Machine-learning estimates, not calculations

R-3m TlSbTe2(0001) on P63/mmc BN(0001) / ML-r2SCAN+rVV10 / work of separation per unit area 0.22 J m-2
orthorhombic TiGe₂(001)/tetragonal TaRu(110) junction / ML-r2SCAN+rVV10 / work of separation per unit area 3.92 J m-2
P63/mmc Ti3Al(0001) on P21/c MoO2(010) / ML-r2SCAN+rVV10 / work of separation per unit area 4.35 J m-2
cubic Fe₃O₄(111)/hexagonal Cd(0001) junction / ML-r2SCAN+rVV10 / work of separation per unit area 1.43 J m-2
cubic AuZn(100)/cubic LaNi₂(100) junction / ML-r2SCAN+rVV10 / work of separation per unit area 3.05 J m-2
Na(110)/TaN(11−20) (ε-TaN type) interface / ML-r2SCAN+rVV10 (remark: this method has passed no lab check, and failed one on pairs that react) / interface separation energy 1.3 J m-2
orthorhombic PdSi(011)/orthorhombic Ag₂BaSnSe₄(010) junction / ML-r2SCAN+rVV10 (remark: this method failed a lab check: work of separation) / work of separation per unit area 0.97 J m-2
hexagonal MnAs(10-10)/rhombohedral Cs₂O(10-14) junction / ML-r2SCAN+rVV10 (remark: this method failed a lab check: work of separation) / work of separation per unit area 0.55 J m-2
cubic HoHg(100)/trigonal SrSb₂O₆(10-12) junction / ML-r2SCAN+rVV10 (remark: this method failed a lab check: work of separation) / work of separation per unit area 3.73 J m-2
hexagonal Ti₂GaC(0001)/cubic K₂S(111) junction / ML-r2SCAN+rVV10 (remark: this method failed a lab check: work of separation) / work of separation per unit area 0.42 J m-2
cubic LaN(100)/orthorhombic Ta₃N₅(110) junction / ML-r2SCAN+rVV10 / work of separation per unit area 1.44 J m-2
cubic MgAg(111)/cubic Si(111) junction / ML-r2SCAN+rVV10 (remark: this method failed a lab check: work of separation) / work of separation per unit area 2.34 J m-2
R-3c LaAlO3(01-12) on I41/a CaZnF4(001) / ML-r2SCAN+rVV10 / work of separation per unit area 1.79 J m-2
P4/mbm KAlF4(001) on Pnma Ba3GeO(010) / ML-r2SCAN+rVV10 / work of separation per unit area 0.37 J m-2
cubic TaN(100)/hexagonal Tb(10-11) junction / ML-r2SCAN+rVV10 / work of separation per unit area 2.76 J m-2
W(111) [Pm-3n]/cubic Nb₃Au(111) junction / ML-r2SCAN+rVV10 / work of separation per unit area 6.08 J m-2